Machine-learning estimates for real and hypothetical materials:

amorphous Hf41Zr37Si22 oxide
functional: ML-r2SCAN with HSE06's shift
remark: a learned potential made the glass; this method failed a lab check
predicted Tauc bandgap E_g: 5.40 eV